Ir3Zr on an amorphous Al2O3 substrate by ML-r2SCAN meta-GGA (remark: a learned potential made the glass) => unrelaxed work of separation 2.33 J/m²
crystalline Mo3TaC4 on an amorphous HfO2 substrate, interfacial oxygen 4.5 nm⁻² by ML-r2SCAN meta-GGA (remark: a learned potential made the glass) => unrelaxed work of separation 3.00 J/m²
Tl3Nb on an amorphous SiO2 substrate by ML-r2SCAN meta-GGA (remark: a learned potential made the glass) => unrelaxed work of separation 0.09 J/m²
Nb3W on amorphous Al2O3 by ML-r2SCAN meta-GGA (remark: a learned potential made the glass) => unrelaxed work of separation 2.82 J/m²